Estimated by a model fitted to DFT

crystal	system	method	pair binding energy (La_Hf(-1) + O_i(+1) → La_Hf–O_i(0)) [eV]
monoclinic HfO2	nearest-neighbor pair of interstitial oxygen and lanthanum on the hafnium site	estimated HSE06	0.92